A fitted model's guesses for known or invented materials (not calculations)

Calculations on Nb6MoSe14 (P63/m) with ML-r2SCAN+D4 yield a Fermi-level density of states of 0.33 per eV per atom. With ML-r2SCAN+rVV10, we obtain for trigonal SbAsTe2Se (P3m1) a ΔHf (incl. SOC) of -0.1 eV atom⁻¹. With ML-r²SCAN, we obtain for monoclinic Ti-Pd-Fe compound Ti2Pd4Fe3 (C2/m) a 633 nm reflectance of 57 %. Calculations on hexagonal barium fluoride BaF2 (P-62m) with ML-r2SCAN+rVV10 yield a vibrational contribution to the free energy at 200 K of 13 meV per atom. With ML-r²SCAN, we obtain for cubic Ba-Ag-In compound Ba12Ag6In (Im-3) a bulk modulus (K) of 14 GPa. Calculations on rhombohedral Al3SnGeSb3 (R3m) with ML-r2SCAN+rVV10 shifted to the HSE06 gap yield a direct absorption edge (α = 10 μm⁻¹) of 2.1 eV. Calculations on orthorhombic FrCr5SiSnN4 (I212121) with ML-r²SCAN yield a ρλ of 50 ×10⁻¹⁶ Ω m². With ML-r2SCAN+U, we obtain for triclinic Ca6MnIn(BO3)6 (P-1) a vibrational contribution to the free energy at 50 K of 92 meV per atom.